* single-layer HfSe2/Zn(10-10) interface: ML-r²SCAN+rVV10 with HSE06 band edges (remark: this method failed a lab check) Ec − EF at the interface 0.24 eV
* monolayer α-In2Se3 (tetrahedral In down) on Ru(0001): ML-r²SCAN+rVV10 with HSE06 band edges (remark: this method failed a lab check) Ec − EF at the interface 0.15 eV
* single-layer α-In2Se3 (tetrahedral In down)/TiC(100) interface: ML-r²SCAN+rVV10 with HSE06 band edges (remark: this method failed a lab check) Ec − EF at the interface 0.55 eV
* single-layer MoSSe (S side down)/NbS2 interface: ML-r²SCAN+rVV10 with HSE06 band edges (remark: this method failed a lab check) Ec − EF at the interface 1.55 eV
* single-layer MoSSe (Se side down)/Rh(100) interface: ML-r²SCAN+rVV10 with HSE06 band edges (remark: this method failed a lab check) Ec − EF at the interface 1.04 eV
* single-layer PdSe2/Pd(100) interface: ML-r²SCAN+rVV10 with HSE06 band edges (remark: this method failed a lab check) Ec − EF at the interface 0.98 eV
* monolayer PdS2 on TiS2: ML-r²SCAN+rVV10 with HSE06 band edges (remark: this method failed a lab check) Ec − EF at the interface 1.59 eV
* single-layer BiOI/Ta(111) interface: ML-r²SCAN+rVV10 with HSE06 band edges (remark: this method failed a lab check) Ec − EF at the interface -0.69 eV
* single-layer arsenene/Ru(10-11) interface: ML-r²SCAN+rVV10 with HSE06 band edges (remark: this method failed a lab check) Ec − EF at the interface 0.92 eV
* single-layer ZrNCl/ZrSiS interface: ML-r²SCAN+rVV10 with HSE06 band edges (remark: this method failed a lab check) Ec − EF at the interface 0.34 eV
* single-layer WSi2N4/In(101) interface: ML-r²SCAN+rVV10 with HSE06 band edges (remark: this method failed a lab check) Ec − EF at the interface 0.76 eV
* single-layer TiS3/Cu3Au(111) interface: ML-r²SCAN+rVV10 with HSE06 band edges (remark: this method failed a lab check) Ec − EF at the interface 0.19 eV
* monolayer TiS3 on AuAl2(111): ML-r²SCAN+rVV10 with HSE06 band edges (remark: this method failed a lab check) Ec − EF at the interface 0.13 eV
* single-layer PdS2/Td-MoTe2 interface: ML-r²SCAN+rVV10 with HSE06 band edges (remark: this method failed a lab check) Ec − EF at the interface 0.85 eV
* single-layer SnO/TiS2 interface: ML-r²SCAN+rVV10 with HSE06 band edges (remark: this method failed a lab check) Ec − EF at the interface 3.22 eV
* single-layer BiOCl/Ta(100) interface: ML-r²SCAN+rVV10 with HSE06 band edges (remark: this method failed a lab check) Ec − EF at the interface -0.61 eV